ScTa3C3N2 in P-43m by ML-r2SCAN meta-GGA -> absorption of a small sphere in water (400 to 700 nm) 13.3 μm²/μm³
Ho2FeCu22Si10Ni3 in I4mm by ML-r2SCAN meta-GGA -> absorption of a small sphere in water (400 to 700 nm) 15.9 μm²/μm³
Eu$_{2}$NiPtAs in F$\bar{4}$3m, #216 by ML-r2SCAN meta-GGA -> absorption of a small sphere in water (400 to 700 nm) 17.0 μm²/μm³
Ti$_{2}$HfAl$_{2}$B$_{6}$ in Cmmm, #65 by ML-r2SCAN meta-GGA -> absorption of a small sphere in water (400 to 700 nm) 13.0 μm²/μm³
Fe$_{4}$RhPt$_{2}$ in R$\bar{3}$m, #166 by ML-r2SCAN meta-GGA -> absorption of a small sphere in water (400 to 700 nm) 12.9 μm²/μm³
Zr4CoAg in P4/mmm by ML-r2SCAN meta-GGA -> absorption of a small sphere in water (400 to 700 nm) 13.2 μm²/μm³
Zn$_{2}$Cr$_{5}$Co$_{5}$Pd$_{3}$ in P6$_{3}$/mmc, #194 by ML-r2SCAN meta-GGA -> absorption of a small sphere in water (400 to 700 nm) 11.8 μm²/μm³
BaEu$_{2}$NiPo$_{2}$As$_{2}$ in P1, #1 by ML-r2SCAN meta-GGA -> absorption of a small sphere in water (400 to 700 nm) 12.6 μm²/μm³
Pd$_{7}$In in Fm$\bar{3}$m, #225 by ML-r2SCAN meta-GGA -> absorption of a small sphere in water (400 to 700 nm) 18.5 μm²/μm³
Zr$_{9}$Be$_{15}$CuIr$_{2}$ in P$\bar{6}$m2, #187 by ML-r2SCAN meta-GGA -> absorption of a small sphere in water (400 to 700 nm) 17.2 μm²/μm³
HoScAs2 in I4mm by ML-r2SCAN meta-GGA -> absorption of a small sphere in water (400 to 700 nm) 12.0 μm²/μm³
KCr2Sn3GeTe7 in P-3m1 by ML-r2SCAN+rVV10 -> absorption of a small sphere in water (400 to 700 nm) 9.3 μm²/μm³
Hf$_{8}$Zn$_{4}$BiAs$_{3}$ in C2/m, #12 by ML-r2SCAN meta-GGA -> absorption of a small sphere in water (400 to 700 nm) 14.9 μm²/μm³
Ca$_{3}$Mg$_{3}$Sr$_{2}$ in P$\bar{6}$2m, #189 by ML-r2SCAN meta-GGA -> absorption of a small sphere in water (400 to 700 nm) 54.3 μm²/μm³
Al$_{2}$AgSe$_{3}$ in P3m1, #156 by ML-r2SCAN meta-GGA -> absorption of a small sphere in water (400 to 700 nm) 4.06 μm²/μm³
Pt$_{2}$ZnSn in P4/mmm, #123 by ML-r2SCAN meta-GGA -> absorption of a small sphere in water (400 to 700 nm) 17.8 μm²/μm³
Ca$_{3}$Al$_{11}$ZnCu$_{9}$ in P4mm, #99 by ML-r2SCAN meta-GGA -> absorption of a small sphere in water (400 to 700 nm) 18.2 μm²/μm³
NaZrSe2 in R-3m by ML-r2SCAN meta-GGA -> absorption of a small sphere in water (400 to 700 nm) 6.17 μm²/μm³
BaSc$_{8}$Al$_{10}$Te in I4/mmm, #139 by ML-r2SCAN meta-GGA -> absorption of a small sphere in water (400 to 700 nm) 15.9 μm²/μm³
BiIrPd2Au6 in Imm2 by ML-r2SCAN meta-GGA -> absorption of a small sphere in water (400 to 700 nm) 16.3 μm²/μm³
Ti4SiBiSe2 in P2/m by ML-r2SCAN+rVV10 -> absorption of a small sphere in water (400 to 700 nm) 15.1 μm²/μm³
LaAu$_{3}$Ge$_{2}$ in C2/m, #12 by ML-r2SCAN meta-GGA -> absorption of a small sphere in water (400 to 700 nm) 15.4 μm²/μm³
Hf$_{3}$NiAg$_{2}$GaAl$_{2}$ in Amm2, #38 by ML-r2SCAN meta-GGA -> absorption of a small sphere in water (400 to 700 nm) 14.3 μm²/μm³
CoSn$_{5}$Te$_{3}$Se$_{3}$ in Pm, #6 by ML-r2SCAN+rVV10 -> absorption of a small sphere in water (400 to 700 nm) 9.9 μm²/μm³
Ca$_{5}$AgSi$_{2}$ in I4/mcm, #140 by ML-r2SCAN meta-GGA -> absorption of a small sphere in water (400 to 700 nm) 26.3 μm²/μm³
Ca$_{2}$PdSi$_{3}$ in P6$_{3}$/mmc, #194 by ML-r2SCAN meta-GGA -> absorption of a small sphere in water (400 to 700 nm) 12.2 μm²/μm³
Li6In4Ga5 in Cm by ML-r2SCAN meta-GGA -> absorption of a small sphere in water (400 to 700 nm) 9.9 μm²/μm³
HfBa3Fe2 in Pmc21 by ML-r2SCAN meta-GGA -> absorption of a small sphere in water (400 to 700 nm) 21.2 μm²/μm³
Sr$_{2}$Zn$_{7}$Pt$_{4}$O in P4$_{2}$/mnm, #136 by ML-r2SCAN meta-GGA -> absorption of a small sphere in water (400 to 700 nm) 21.3 μm²/μm³
YSn$_{4}$Pd$_{15}$ in P4/mmm, #123 by ML-r2SCAN meta-GGA -> absorption of a small sphere in water (400 to 700 nm) 13.4 μm²/μm³
Sr$_{2}$Cu$_{2}$Ga in P2$_{1}$, #4 by ML-r2SCAN meta-GGA -> absorption of a small sphere in water (400 to 700 nm) 29.6 μm²/μm³
PtVAl in P2$_{1}$/c, #14 by ML-r2SCAN meta-GGA -> absorption of a small sphere in water (400 to 700 nm) 12.9 μm²/μm³